Surrogate-model predictions

We ran ML-predicted HSE06 hybrid DFT on Re on Hf's site next to Y on Hf's site in monoclinic HfO2 (P21/c) and found that its pairing energy (Re$_\text{Hf}^{•••}$ + Y$_\text{Hf}$′ -> (Re$_\text{Hf}$–Y$_\text{Hf}$)$^{••}$, > 0 is attractive) is 0.76 eV.